These calculated values have been blurred a little, so none is exact.

Note that the approximate DFT-HSE06 metastable transition level above valence band (-2/-3) for interstitial N next to interstitial N in monoclinic HfO2 (P21/c) is 4.8 eV.
Method: approximate DFT-HSE06; property: metastable transition level above valence band (+6/+5); structure: C on O's site next to interstitial Cu in alpha-Al2O3 (R-3c) (remark: C_O–Cu_i(+5) can rearrange into a lower defect; C_O–Cu_i(+5) may not be converged; the host may rearrange around C_O–Cu_i(+5); a level of C_O–Cu_i may be missing); value: -0.17 eV.
For reference, the approximate DFT-HSE06 metastable transition level above valence band (+1/0) for the (B(Si) + F(C)) complex in 4H-SiC is about 2.3 eV.
Approximate DFT-r2SCAN metastable transition level above valence band (+2/+1) for Al on Ga's site next to a vacancy of N in wurtzite GaN (P63mc): 0.14 eV.
In the approximate DFT-HSE06 description of a vacancy of C next to interstitial H in 3C-SiC (F-43m) (remark: the atom fills the vacancy), the metastable transition level above valence band (+3/+2) is about 0.85 eV.
Approximate DFT-HSE06 puts the metastable transition level above valence band (0/-1) for the (Mg(Al) + V(O)) complex in θ-Al2O3 at about 3.7 eV.
What does approximate DFT-r2SCAN give for the metastable transition level above valence band (-1/-2) of the (Al(Zr) + Ge(Zr)) complex in monoclinic ZrO2 (P2_1/c)? about 3.38 eV.
Going by approximate DFT-r2SCAN, the metastable transition level above valence band (+4/+3) for the (O(C) + O(C)) complex in zinc-blende SiC should be about 1.12 eV.
The approximate DFT-HSE06 functional places the metastable transition level above valence band (+5/+4) for the (S(O) + Sn(Ga)) complex in beta-Ga2O3 (remark: S_O–Sn_Ga(+5) may not be converged) at 1.03 eV.
